Predictions of a model fitted to DFT (not calculations)

Calculations on Li4CoF6 (Cmcm) with ML-r2SCAN+U and HSE06 yield a birefringence magnitude of 0.019.
With ML-r2SCAN+rVV10, we obtain for Pm-3m SmRh(111) on Pm-3m ScF3(100), fit 2 an interface dipole of -1.22 eV.